Approximate values from a learned model for real and hypothetical materials (not calculations)

When a film of LaZn5(0001) on MgO(100), fit 2 is calculated with ML-r2SCAN+rVV10 with HSE06 band edges (remark: this method failed a lab check), the n-SBH is 3.17 eV.
When a film of Co2FeAl(111) on MgV2O6(001) is calculated with ML-r2SCAN+rVV10 with HSE06 band edges (remark: this method failed a lab check), the n-SBH is 0.63 eV.
We ran ML-DFT (r2SCAN) on the PdCu–Ge(110) interface and found that its areal energy density of the interface is -0.39 J/m2.
When the NbRh3(111)/MoO3(100) interface is calculated with ML-r2SCAN+rVV10 (remark: this method failed a lab check), the W_sep is 1.85 J/m2.